PtZn7 intermetallic (R-3m); ML-r2SCAN; plasmonic quality factor −ε1/ε2 at 633 nm 0.61
KZnPO (P4/nmm); ML-r2SCAN shifted to the HSE06 gap; real part of the refractive index at 589 nm with the electric field perpendicular to c 2.50
Nb2Co3Cu2Au4 intermetallic (P4/nmm); ML-r2SCAN; density of states at the Fermi energy 0.467 per eV per atom
In2SbS2 (P-3m1); ML-r2SCAN+rVV10; density of states at the Fermi energy 0.128 per eV per atom
Y4CoS3 (P2/c); ML-r2SCAN; bulk modulus (K) 77 GPa
Ho2Ge3O9 (P63/m); ML-r2SCAN shifted to the HSE06 gap; 589 nm refractive index 1.75
ScAu6Be4 (P-6m2); ML-r2SCAN; interband imaginary permittivity ε″ at 2 eV 13.1
Zr3Ni4P2As2 (I-42m); ML-r2SCAN; maximum longitudinal piezoelectric coefficient d33* 1.3 pC/N
SrEuMnO4 (strontium europium manganese oxide) (I4mm); ML-r2SCAN+U; interband imaginary permittivity ε″ at 1 eV 2.23
Ba3CoO5 (I4/mcm); ML-r2SCAN+U shifted to the HSE06 gap; static index of refraction (electronic only) 2.11
Y4ScS7 (yttrium scandium sulfide) (Cm); ML-r2SCAN; single-crystal elastic constant C33 142 GPa
KZrTl(CN)6 (P-31c); ML-r2SCAN; valence-band hole effective mass within the ab plane 3.8 m0